Compound; Space group; Theory; Incompressibility [GPa]
ordered Zr0.25Ti0.75Re; Im-3m; ML-DFT (r2SCAN); 235